KNaZrO3 [P2/m] by ML-HSE06 -> predicted electronic band gap 5.5 eV
amorphous Si49Te15Zn36 by ML-r²SCAN+rVV10 (remark: a learned potential made the glass) -> ΔE_f 0.1 eV atom⁻¹
ZnBeSi2N4 [I-4], point defect Al(Zn) by ML-r²SCAN with HSE06 band edges (remark: further charges may be stable) -> (+/0) thermodynamic transition level above the valence band edge 4.7 eV
(0001) Ca2PtAl surface [R3m] by an ML model of the study of adsorption in HSE06 (starting from r²SCAN+rVV10's structures) -> ΔE_H* (HSE06) -0.6 eV
Mg5Sb6Te10S4 [R3m] by ML-r²SCAN+rVV10 -> shear modulus 20 GPa
ZnFe2CoO4 [P321] by ML-r²SCAN -> K_0 156 GPa
nickel(111) deposited on β-NaFeO2-type lithium gallate (010) by ML-r²SCAN+rVV10 with HSE06 band edges -> n-SBH 1.7 eV
indium(101) deposited on titanium disilicide (111) (C54 type) by ML-r²SCAN+rVV10 (remark: this method failed a lab check) -> ideal work of separation (W_sep) 1.3 J/m²
a-Sc0.8Sm0.2O0.91N0.39 on a 1L-MoTe2 substrate by ML-r²SCAN with hybrid band edges (remark: a learned potential made the glass; this method failed a lab check; 4f levels left out) -> CBO (barrier for electrons) 2.1 eV
Mg7Nb8FeO24 [P-1] by ML-QSGW -> predicted electronic band gap 1.8 eV
RhIr2S4 [Fd-3m] by ML-r²SCAN+rVV10 -> plasma energy 2.4 eV
hexagonal hafnium(10-10)/stannite Cu2CdGeTe4(110) by ML-r²SCAN+rVV10 with HSE06 band edges (remark: this method failed a lab check) -> n-SBH 0.2 eV